Ho2O14S2Se2Zn (space group P-1) by ML-HSE06 => high-frequency relative permittivity 2.90
hexagonal Hf2S (10-12) on top of tetragonal MgSiAs2 (110) by ML-r2SCAN+rVV10 (remark: this method failed a lab check) => W_sep 2.69 J/m^2
TmOsSi (space group Pnma) by ML-r2SCAN => shear modulus 71 GPa
amorphous Ta–Bi–Nb–O (19.3 at.% Ta, 8.7 at.% Bi, 3.1 at.% Nb and 68.9 at.% O) by ML-r2SCAN (remark: a learned potential made the glass) => total dielectric constant (electronic + ionic) 22.9
CoF5Zn(001) surface (space group P2_1/c) by ML-r2SCAN+U => IP 9.14 eV
β-Ga0.5Al1.5O3/β-Ga2O3 heterojunction, strained to β-Ga2O3 (010) by an ML model of a dielectric-dependent hybrid+SOC (remark: this method failed a lab check) => conduction-band edge of β-Ga2O3 above that of β-Al1.5Ga0.5O3 -1.45 eV
chalcopyrite AgAlTe2, Te_Al center by ML-r2SCAN+rVV10 with HSE06 band edges (remark: further charges may be stable) => ε(0/+1) − E_v 0.56 eV
SrSn0.75Ge0.25O3/YSc0.25In0.75O3 on La0.5Bi0.5AlO3(001) by an ML model of a dielectric-dependent hybrid+SOC (remark: this method failed a lab check) => conduction-band edge of YSc0.25In0.75O3 above that of SrSn0.75Ge0.25O3 1.91 eV
amorphous Ge–Al–Y–O–N (18.9 at.% Ge, 15.5 at.% Al, 4.3 at.% Y, 49.1 at.% O and 12.3 at.% N) by ML-r2SCAN (remark: a learned potential made the glass) => formation energy -2.31 eV atom⁻¹
AlBa4H32Re3 (space group P6_3/mmc) by ML-HSE06 => predicted band gap 4.84 eV
In2GeSe3 (space group R32), neutral Se vacancy, Se-rich by ML-r2SCAN+rVV10 => energy of formation 1.85 eV
monoclinic HfSe3 (001) on cubic InSb (111)A by ML-r2SCAN+rVV10 with HSE06 band edges => valence-band edge of HfSe3 above that of InSb -0.62 eV